ML-r2SCAN+rVV10 gives a-Hf₁₆Ti₁₃.₆Y₄.₄O₆₅.₉ (remark: a learned potential made the glass) a formation energy of -3.60 eV per atom.